ML-r²SCAN gives Pr2Ni2O5 (Pbam) (at 300 K) a lattice thermal conductivity without isotope scattering of 2.74 W/(m K). ML-r²SCAN predicts that HfGe2/diamond (100) has a specific interfacial energy of 3.14 J/m². ML-HSE06+SOC predicts that an AlSb/In0.6875Ga0.3125As0.5625Sb0.4375 heterostructure on GaSb(110) (remark: this method failed a lab check) has a CBM of In0.6875Ga0.3125As0.5625Sb0.4375 relative to AlSb of -1.10 eV. ML-r²SCAN gives NbAlAu (P-3m1) a formation energy per atom of -0.29 eV atom⁻¹. ML-RPBE gives the (010) CaPdBi surface (Pnma) a RPBE adsorption energy of H of -0.10 eV. ML-r²SCAN gives Tm4AsS2 (Pnma) (remark: 4f levels left out) an estimated band gap of 0.00 eV. ML-DD-RSH-CAM predicts that an Al dopant on a Be site in stannite Cu2BeSnS4 (remark: further charges may be stable) has a charge-state transition level (+1/0) referenced to the VBM of 1.53 eV. ML-r²SCAN gives a stack with a mixed oxide of gadolinium (75%) and cerium (25%) between amorphous SiO2 and amorphous HfO2 (remark: a learned potential made the glass; this method failed a lab check; the HfO2 is largely crystalline) a ΔVT of -0.478 V. ML-r²SCAN gives RbLiZn3O4 (Cm) an incompressibility of 95 GPa. ML-r²SCAN gives PO_x-inserted amorphous SiO2/HfO2 at a cation dose of 3.6×10¹⁴ cm⁻² (remark: a learned potential made the glass; this method failed a lab check; the HfO2 is largely crystalline) a ΔVT of -0.478 V. ML-r2SCAN+rVV10 gives C15H13Cl2AsOSe (P-1) a hole mass of 8.2 m₀. an ML model of the study of a defect (r2SCAN, against HSE06's band edges, with one trapped carrier's self-interaction removed) gives Mg on Se's site in LiInSe2 (Pna21) (remark: further charges may be stable) a ΔHf of the defect at EF = E_VBM + Eg/2 in its most favorable growth limit of 2.12 eV. ML-r²SCAN gives the (10-11) Li3ZnGa2Ni3Pd6 surface (R3m) a surface energy σ of 1.39 J/m². ML-r²SCAN gives Gd3Sm13O24 (C2) (remark: without LO-TO splitting) a top zone-centre optical mode of 568 cm⁻¹. ML-r²SCAN predicts that a stack with a mixed oxide of cerium (75%) and strontium (25%) between amorphous SiO2 and amorphous HfO2 (remark: a learned potential made the glass; this method failed a lab check; the HfO2 is largely crystalline) has a ΔVT of -0.592 V. ML-r2SCAN on a learned potential's paths predicts that migration of the Ba vacancy in Ba2SnO3 (Immm) (ion charge: 2, path: the easiest) has a diffusion energy barrier of 1.13 eV. ML-r²SCAN gives CaB5O7F3 (Cmc21) (remark: without LO-TO splitting) a top zone-centre optical mode of 1456 cm⁻¹. ML-r2SCAN+rVV10 gives non-crystalline Sn0.36Al0.33In0.31Ox (remark: a learned potential made the glass) a mass density of 5.78 g/cm^3. ML-r2SCAN+D4 predicts that LaPd3S4 (Pm-3n) has an estimated band gap of 0.00 eV. ML-HSE06+SOC predicts that In0.5625Al0.4375As/CdS0.875Se0.125 on InP(001) (remark: this method failed a lab check) has a CBM of CdS0.875Se0.125 relative to In0.5625Al0.4375As of -0.44 eV. ML-r2SCAN with HSE06 band edges gives V3Sn on BP(110) (remark: this method failed a lab check) a φBn of 1.23 eV. ML-r2SCAN+rVV10 predicts that Y and Ga on each other's sites in YGaTe9As6S3 (P-1) (charge: 0) has a close anti-site pair energy of 1.57 eV. an ML model of the study of a defect (r2SCAN, against HSE06's band edges) predicts that S vacancy in Al3In5Ga2Ag10S20 (I-4) (remark: further charges may be stable) has a ΔHf of the defect at EF = E_VBM + Eg/2 in its most favorable growth limit of 1.46 eV. ML-r2SCAN with HSE06 band edges predicts that Zn on Cu's site in Cu2ZnGeSe4 (I-42m) (remark: further charges may be stable) has a charge-state transition level (+1/0) referenced to the VBM of 0.80 eV.